Estimated by a model fitted to DFT

SiC (space group F-43m), Y_C–V_C pair carrying total charge -2, 3C | estimated HSE06 | migration barrier: 4.68 eV